orthorhombic Zn2NCl (Pnma); ML-r²SCAN; binding energy of the electron polaron 53 meV
trigonal MoAl2O6 (P-31m); ML-r²SCAN; binding energy of the electron polaron 276 meV
rhombohedral CaBaNF (R3m); ML-r²SCAN; binding energy of the electron polaron 109 meV
Be2Si2AsP3 (I-4); ML-r²SCAN; binding energy of the electron polaron 9 meV
monoclinic Mo2Sr3Ba3N8 (Cc); ML-r²SCAN; binding energy of the electron polaron 129 meV
triclinic La14H16C7O (P-1); ML-r²SCAN; binding energy of the electron polaron 115 meV
orthorhombic U2PaO8 (Pmma); ML-r²SCAN; binding energy of the electron polaron 260 meV
monoclinic CdY2O4 (C2/m); ML-r²SCAN; binding energy of the electron polaron 129 meV
tetragonal AlZn2AgTe4 (I-42m); ML-r²SCAN; binding energy of the electron polaron 5 meV
monoclinic BaAg2SiSeS3 (Cm); ML-r²SCAN; binding energy of the electron polaron 27 meV
tetragonal Sr4As2O (I4/mmm); ML-r2SCAN+rVV10 and r2SCAN; binding energy of the electron polaron 37 meV
cubic AlTi3P3O12 (F-43m); ML-r²SCAN; binding energy of the electron polaron 264 meV